Estimates, from a fitted model

For each compound: ML-estimated bandgap [eV]; ML-estimated Debye temperature θ_D [kelvins]
Ge0.4Pb0.6S 1.3 191
GdNdO8V2 3.5 385
Ba2LaGaTe5 1.2 170
Cs0.62Rb0.38SnI3 1.4 115
Ca2MgGe2O7 5.5 375
Bi2Te0.25Se2.75 (Pnma, no. 62) 0.51 168
NaInGeS4 3.0 212
Na2In2TeSe3 2.2 173
Sr3Ca0.85Mg0.15S4 4.0 335
La0.19Gd0.81H2.9 2.4 395
R-3m Ge2Eu2Te2Se3 1.2 181
Ag2Sn0.95Ge0.05Se3 0.80 158
Cs2TeS2 (Cmc21, no. 36) 1.8 144
Eu2Cr3O12 (Pba2, no. 32) 1.9 312
EuCdSiS4 2.6 255
TlGdS2 (R-3m, no. 166) 2.2 205